{"compound": "nickel disilicide (111)/1L-PtTe2", "method": "ML-r²SCAN+rVV10 with HSE06 band edges", "remark": "this method failed a lab check", "φBn [eV]": 0.81}
{"compound": "graphite/1L-SnS", "method": "ML-r²SCAN+rVV10 with HSE06 band edges", "remark": "this method failed a lab check", "φBn [eV]": 1.65}
{"compound": "zirconium ditelluride/1L-ZrNCl", "method": "ML-r²SCAN+rVV10 with HSE06 band edges", "remark": "this method failed a lab check", "φBn [eV]": 0.40}
{"compound": "hafnium(0001)/1L-α-In2Se3 (tetrahedral indium down)", "method": "ML-r²SCAN+rVV10 with HSE06 band edges", "remark": "this method failed a lab check", "φBn [eV]": 0.55}